# Learned estimates of DFT results for possibly hypothetical materials (not calculations)

Q: What does ML-r2SCAN give for NaHg2O2(10-2) surface (space group P-1)?
A: The ionization energy is 5.2 eV.

Task: estimate the ML-r2SCAN result for the (310) surface of Y4Sn3 (space group I-43d).
Answer: surface energy 1.2 J/m2

Task: estimate the ML-r2SCAN result for SiIr2(130) surface (space group Immm).
Answer: work function 5.1 eV

Task: estimate the ML-r2SCAN+rVV10 with HSE06 band edges result for a vacant Ge site in Cr2ZrGeSe6 (space group P-1) (under the most favorable growth conditions for the defect) (remark: further charges may be stable).
Answer: formation energy with Fermi level in mid gap 0.4 eV

Task: estimate the ML-GW (G0W0@r2SCAN) result for TiWO4 (space group C2/m).
Answer: estimated band gap 0.4 eV

Task: estimate the ML-r2SCAN with HSE06's shift result for amorphous silicon barium oxynitride (Si0.81Ba0.19O0.245N1.043) (remark: a learned potential made the glass; this method failed a lab check).
Answer: estimated Tauc gap 4.2 eV

Task: estimate the ML-r2SCAN+rVV10 with HSE06 band edges result for cubic CaSe (100) on a hexagonal CaIn2P2 (10-12) substrate.
Answer: valence offset (film less substrate) -1.9 eV

Task: estimate the ML-r2SCAN+rVV10 with HSE06 band edges result for Cr (110) on Mg-ended KMgF3 (001).
Answer: electron barrier 3.9 eV